Rough figures, taken from calculations and perturbed at random

* monoclinic HfO₂, (Nb_Hf + Si_Hf) complex: approximate HSE (-/2-) thermodynamic transition level above the valence band edge 4.76 eV
* wurtzite GaN, (Ca_Ga + V_Ga) complex: approximate HSE (remark: Ca_Ga–v_Ga(+1) can rearrange into a lower defect; the host may rearrange around Ca_Ga–v_Ga(+1); the host may rearrange around Ca_Ga–v_Ga(0); Ca_Ga–v_Ga can rearrange into a lower defect) (+/0) thermodynamic transition level above the valence band edge 1.31 eV